Estimated by a model fitted to DFT

[surrogate r2SCAN+rVV10] calcium(111) bonded to palladium silicide (101̄1) (Fe2P structure) (remark: this method has passed no lab check, and failed one on pairs that react): work of separation = 2.6 J/m²
[surrogate r2SCAN+rVV10] β-Co(111) on a tantalum nitride (112̄0) (P6̄2m) substrate: work of separation = 2.9 J/m²
[surrogate r2SCAN+rVV10] P6222 NbSi2(0001) on R-3m Bi2Te2Se(0001) (remark: this method failed a lab check: work of separation): work of separation = 0.9 J/m²
[surrogate r2SCAN+rVV10] cubic calcium(111) on a trigonal Ti₃O(0001) substrate: work of separation = 2.2 J/m²
[surrogate r2SCAN+rVV10] antifluorite potassium telluride (110) on a rhombohedral KNdS₂(101̄4) substrate: work of separation = 0.3 J/m²
[surrogate r2SCAN+rVV10] monoclinic tantalum diarsenide (201̄) on a tetragonal VNi₃(001) substrate: work of separation = 3.6 J/m²
[surrogate r2SCAN+rVV10] aluminum(111) bonded to indium oxide (110) (bixbyite structure) (remark: this method failed a lab check: a work of adhesion's change between two substrates): work of separation = 2 J/m²
[surrogate r2SCAN+rVV10] cubic zinc telluride (100) on a cubic Mg₃NF₃(100) substrate: work of separation = 0.8 J/m²